{"formula": "intermetallic Sr2ScBi2", "sg": "Ibam, No. 72", "case": "strontium vacancy migration, ion charge: 3, path: the easiest", "xc": "ML-HSE06 on a learned potential's paths", "activation barrier for hopping [eV]": 0.73}
{"formula": "SrCaSn6", "sg": "P4/mmm", "case": "Ca migration by the vacancy mechanism, path: the easiest", "xc": "ML-r2SCAN+rVV10 on a learned potential's paths", "activation barrier for hopping [eV]": 1.41}
{"formula": "Ni2Sn3H6Pt4", "sg": "R-3m", "case": "Pt migration by the vacancy mechanism, path: the easiest", "xc": "ML-r2SCAN on a learned potential's paths", "activation barrier for hopping [eV]": 1.76}
{"formula": "KSr5Cl11 (potassium strontium chloride)", "sg": "C2/m, No. 12", "case": "diffusion of interstitial potassium, ion charge: 1, path: the easiest", "xc": "ML-HSE06 on a learned potential's paths", "activation barrier for hopping [eV]": 0.53}